Surrogate-model predictions for materials that may not exist (not calculations):

the PtF4(010)/KBiS2(10-11) heterointerface was studied in ML-r²SCAN+rVV10 with HSE06 band edges, where its barrier height for holes going from PtF4 to KBiS2 equals -1.77 eV.
Within ML-r²SCAN+rVV10 with HSE06 band edges, the RbO(011)/tetragonal BaTiO3(210) heterointerface is found to have a barrier height for holes going from RbO to BaTiO3 of 1.45 eV.
Within ML-r²SCAN+rVV10 with HSE06 band edges, the Pr2O2S(01-11)/SnF4(001) heterointerface (remark: 4f levels left out) is found to have a barrier height for holes going from Pr2O2S to SnF4 of 5.19 eV.
the Cu2ZnGeSe4(001)/BaSe(100) heterointerface was studied in ML-r²SCAN+rVV10 with HSE06 band edges, where its barrier height for holes going from Cu2ZnGeSe4 to BaSe equals 0.70 eV.